SrS(100)/cubic CuI(110) was studied in ML-r2SCAN+rVV10 with HSE06 band edges, where its valence-band offset (film minus the substrate) equals -0.96 eV. Within ML-PBEsol, Ni4Ge2SiB (P21) is found to have an incompressibility of 178 GPa. Within ML-r2SCAN, non-crystalline strontium gallium oxide (Ga/(Sr+Ga) = 0.31) (remark: a learned potential made the glass) is found to have a static dielectric constant of 13.0. Within ML-r2SCAN+rVV10, As26H39Cl2N2O4Sc (C2) is found to have a hole effective mass of 5.8 m_e. Ti2W3Cu(21-31) (R-3m, No. 166) was studied in ML-r2SCAN, where its surface energy equals 2.81 J m⁻². Within ML-r2SCAN+rVV10, Tl2CaSe2 (R-3m, No. 166) is found to have an incompressibility of 30.1 GPa. Within ML-r2SCAN, the (100) surface of Cd2SnS4 (I-4) is found to have a surface energy of 0.47 J m⁻². amorphous As47Mg27Al26 oxide was studied in ML-r2SCAN (remark: a learned potential made the glass), where its E_form equals -2.51 eV atom⁻¹. Within ML-r2SCAN+rVV10, Y8Ge5Te (I-4, No. 82) is found to have an incompressibility of 70 GPa. Within an ML model of a dielectric-dependent hybrid+SOC, the KxAg1−xNbO3 (x = 0.5)/CaGeO3 heterojunction, strained to SrTiO3 (001) (remark: this method failed a lab check) is found to have a conduction-band offset (second layer minus the first layer) of 0.61 eV. The (11-1) surface of C13H14FNO7S (P21) was studied in ML-r2SCAN+rVV10, where its ionization potential (IP) equals 6.19 eV. Within ML-r2SCAN with HSE06 band edges, a vacant Rb site in CsRb7Ge4Te12 (Cmc21, No. 36) (remark: further charges may be stable) is found to have a (0/-) acceptor level above the valence band of 0.44 eV. Within ML-r2SCAN, Sr2Be6Sb5 (I4/mmm, No. 139) is found to have a plasma energy of 2.68 eV. MgFe5Ni12B5As3 (Immm, No. 71) was studied in ML-r2SCAN, where its shear modulus of elasticity equals 74 GPa. SnWO4F2 (P21/m, No. 11) was studied in ML-r2SCAN+rVV10, where its estimated bandgap equals 3.51 eV. non-crystalline Si0.833C0.167:H (46 at.% H, 2.357 g/cm3) was studied in ML-r2SCAN+rVV10 (remark: a learned potential made the glass), where its E_form equals 0.20 eV atom⁻¹.